Machine-learning estimates, not calculations

m-hafnium oxide, F_i-B_Hf
functional: estimated hybrid DFT (HSE06)
binding energy (positive if they attract) (between neutral defects): 1.84 eV